an ML model of the study of a defect (r2SCAN+rVV10, against HSE06's band edges) gives Si replacing Ga (SiGa) in monoclinic Ag2Ga2Te3S in C2 (remark: further charges may be stable) a defect formation energy at mid-gap under the most favorable growth conditions of 0.79 eV. an ML model of the study of a defect (r2SCAN, against HSE06's band edges) predicts that interstitial H in LaBiO3 in R3c (remark: further charges may be stable) has a defect formation energy at mid-gap under the most favorable growth conditions of 0.65 eV. ML-r2SCAN with HSE06 band edges predicts that interstitial H in ZrNiSn in F-43m (in the growth that favours it most) (remark: further charges may be stable) has a formation energy with the Fermi level at midgap of 0.89 eV. ML-r2SCAN with HSE06 band edges gives a native O interstitial (O_i) in monoclinic TmHfO4H in C2/m (growth conditions most conducive to defect formation) (remark: further charges may be stable) a formation energy with the Fermi level at midgap of 1.26 eV. ML-r2SCAN with HSE06 band edges predicts that interstitial H in Na6WP4 in P63mc (in the growth that favours it most) (remark: further charges may be stable) has a formation energy with the Fermi level at midgap of 1.10 eV. ML-r2SCAN+rVV10 with HSE06 band edges gives S on the Se site (SSe) in monoclinic Sr4Te2SeS in P2/m (growth conditions most conducive to defect formation) (remark: further charges may be stable) a formation energy with the Fermi level at midgap of 0.02 eV. ML-r2SCAN with HSE06 band edges predicts that C on P's site in Al2AsP in P-4m2 (in the growth that favours it most) (remark: further charges may be stable) has a formation energy with the Fermi level at midgap of 1.25 eV. ML-r2SCAN with HSE06 band edges gives interstitial Ca in CaSn2O5 in Cmcm (in the growth that favours it most) (remark: further charges may be stable) a formation energy with the Fermi level at midgap of -0.97 eV.